Estimated by a model fitted to DFT

With surrogate HSE06, we obtain for a defect pair of a tantalum dopant on a gallium site and vanadium at an interstitial site in GaN (remark: shallow levels aren't counted) a transition level above valence band (+5/+4) of 0.5 eV. With estimated HSE06, we obtain for As on Ti's site next to Ga on Ti's site in anatase TiO2 (space group I41/amd) (remark: shallow levels aren't counted) a transition level above valence band (+1/0) of 0.69 eV. Calculations on Be_Hf-In_Hf in monoclinic HfO2 (space group #14) with ML-HSE06 (remark: shallow levels aren't counted) yield a transition level above valence band (+1/0) of 0.64 eV. With estimated HSE06, we obtain for As_N-Mo_Si in sinoite (Si2N2O) (remark: shallow levels aren't counted) a transition level above valence band (+1/0) of 2.48 eV. With ML-estimated HSE06, we obtain for Ge_Si-Y_Si in low quartz (SiO2) (remark: shallow levels aren't counted) a transition level above valence band (+1/0) of 0.97 eV. With ML-HSE06, we obtain for P_C-S_Si in 4H-SiC (space group #186) (remark: shallow levels aren't counted) a transition level above valence band (+1/0) of 3.05 eV. Calculations on Y_Zr-Mn_i in HfZrO4 (space group #7) (an ordered alloy) with ML-predicted HSE06 (remark: shallow levels aren't counted) yield a transition level above valence band (0/-1) of 3.79 eV. Calculations on Cd on In's site next to S on O's site in bixbyite In2O3 (space group Ia-3) with estimated HSE06 (remark: shallow levels aren't counted) yield a transition level above valence band (+3/+1) of 1.37 eV. Calculations on Al_Y-Cu_i in cubic Y2O3 (space group #206) with surrogate HSE06 (remark: shallow levels aren't counted) yield a transition level above valence band (+2/+1) of 2.31 eV. Calculations on Vac_Si-Mn_i in β-Si3N4 with estimated HSE06 (remark: shallow levels aren't counted) yield a transition level above valence band (-2/-3) of 3.97 eV. Calculations on Si_Ge-Cu_i in rutile GeO2 (space group #136) with surrogate HSE06 (remark: shallow levels aren't counted) yield a transition level above valence band (+2/+1) of 1.85 eV. With ML-estimated HSE06, we obtain for F_P-Ge_Ga in GaP (remark: shallow levels aren't counted) a transition level above valence band (+3/+2) of 0.23 eV. Calculations on I_Te-Vac_Te in CdTe with ML-predicted HSE06 (remark: shallow levels aren't counted) yield a transition level above valence band (+3/+1) of 0.79 eV. With ML-predicted HSE06, we obtain for Mg_W-Mo_W in 2H-WSe2 (remark: shallow levels aren't counted) a transition level above valence band (-2/-3) of 1.09 eV. Calculations on Ca_Ga-Si_Ga in beta-Ga2O3 with ML-predicted HSE06 (remark: shallow levels aren't counted) yield a transition level above valence band (+1/0) of 0.53 eV. Calculations on Na on Mg's site next to Te on O's site in MgO (space group Fm-3m) with surrogate HSE06 (remark: shallow levels aren't counted) yield a transition level above valence band (+4/+3) of 0.22 eV. Calculations on Mg_Zr-Nb_Zr in m-ZrO2 with ML-HSE06 (remark: shallow levels aren't counted) yield a transition level above valence band (-1/-2) of 4.24 eV. With surrogate HSE06, we obtain for C on O's site next to interstitial La in hexagonal La2O3 (space group P-3m1) (remark: shallow levels aren't counted) a transition level above valence band (+8/+7) of 1.22 eV. Calculations on H_i-Mn_i in Si with estimated HSE06 (remark: shallow levels aren't counted) yield a transition level above valence band (+1/0) of 0.67 eV. With estimated HSE06, we obtain for Al_Ga-Ni_i in GaAs (remark: shallow levels aren't counted) a transition level above valence band (+1/0) of 0.19 eV. With ML-estimated HSE06, we obtain for Sn_Ge-W_Ge in zincblende SiGe (an ordered alloy) (remark: shallow levels aren't counted) a transition level above valence band (+2/+1) of 0.48 eV. With ML-estimated HSE06, we obtain for Be on Al's site next to interstitial Mn in α-Al2O3 (space group R-3c) (remark: shallow levels aren't counted) a transition level above valence band (0/-1) of 6.11 eV. Calculations on H_i-N_i in C (space group #227) with ML-HSE06 (remark: shallow levels aren't counted) yield a transition level above valence band (0/-1) of 4.67 eV. Calculations on Br on O's site next to C on Si's site in HfSiO4 (space group I41/amd) with estimated HSE06 (remark: shallow levels aren't counted) yield a transition level above valence band (-1/-3) of 6.5 eV.